A fitted model's guesses (not simulated directly):

[ML-r²SCAN] Au host with Ni solute at T = 800 K: grain boundary segregation free energy = -0.17 eV
[ML-r²SCAN] Cu host with N solute at T = 800 K: grain boundary segregation free energy = -0.57 eV
[ML-r²SCAN] Ru host with Ir solute at T = 800 K: grain boundary segregation free energy = -0.15 eV
[ML-r²SCAN] Co host with B solute at T = 900 K: grain boundary segregation free energy = -1.42 eV
[ML-r²SCAN] Hf in Ti at 750 K: grain boundary segregation free energy = -0.14 eV
[ML-r²SCAN] Cl in Ti at 700 K: grain boundary segregation free energy = -0.37 eV
[ML-r²SCAN] Zn in Al at 700 K: grain boundary segregation free energy = -0.16 eV
[ML-r²SCAN] Au host with Pb solute at T = 600 K: grain boundary segregation free energy = -0.47 eV
[ML-r²SCAN] Re in Cu at 900 K: grain boundary segregation free energy = -0.26 eV
[ML-r²SCAN] H in Cu at 750 K: grain boundary segregation free energy = -0.20 eV
[ML-r²SCAN] Ta host with Zr solute at T = 600 K: grain boundary segregation free energy = -0.53 eV
[ML-r²SCAN] Ni in Au at 750 K: grain boundary segregation free energy = -0.17 eV
[ML-r²SCAN] Au in Al at 650 K: grain boundary segregation free energy = -0.44 eV
[ML-r²SCAN] Au host with Li solute at T = 600 K: grain boundary segregation free energy = -0.08 eV
[ML-r²SCAN] Ru host with Sr solute at T = 550 K: grain boundary segregation free energy = -1.68 eV
[ML-r²SCAN] Al host with Mg solute at T = 700 K: grain boundary segregation free energy = -0.31 eV
[ML-r²SCAN] C in Ni at 500 K: grain boundary segregation free energy = -0.82 eV
[ML-r²SCAN] Cu host with Ca solute at T = 650 K: grain boundary segregation free energy = -1.36 eV
[ML-r²SCAN] Ru host with C solute at T = 750 K: grain boundary segregation free energy = -1.05 eV
[ML-r²SCAN] Ti host with Rh solute at T = 500 K: grain boundary segregation free energy = -0.51 eV
[ML-r²SCAN] Pt host with La solute at T = 550 K: grain boundary segregation free energy = -1.41 eV
[ML-r²SCAN] Fe in Cu at 650 K: grain boundary segregation free energy = -0.14 eV
[ML-r²SCAN] Ni host with K solute at T = 800 K: grain boundary segregation free energy = -1.98 eV
[ML-r²SCAN] Cu host with Mg solute at T = 600 K: grain boundary segregation free energy = -0.46 eV